Q: What does ML-r2SCAN+rVV10 with HSE06 band edges give for MoSSe monolayer (Se side down) on a MoSi$_2$(110) electrode (remark: this method failed a lab check)?
A: The n-type barrier height is 0.7 eV.